Values estimated by a neural network for known or invented materials (not calculations).

ML-r2SCAN gives ordered RbBaZn$_{0.5}$Cd$_{0.5}$O$_{3}$ [P3m1, #156] a volume per atom of 19 Å³/atom.
ML-r2SCAN predicts that BaZrIn$_{8}$Pt$_{2}$ [C2/c, #15] has an ω$_{p}$,max of 3.9 eV.
ML-r2SCAN predicts that molybdenum difluoride dioxide [Pmc2$_{1}$, #26] has a r2SCAN gap without SOC of 3.2 eV.
ML-r2SCAN gives FeCa$_{6}$Cu [P-6m2, #187] an unscreened Drude plasma energy of 2.1 eV.